Estimated by a model fitted to DFT

formula	functional	work of separation [J/m²]
SiTe2(0001) [P-3m1]/Nb(100) [Im-3m] stack	ML-estimated r2SCAN+rVV10	3.31
MoTe2(0001) [P63/mmc]/Zr2N2S(0001) [P63/mmc] stack	ML-estimated r2SCAN+rVV10	0.6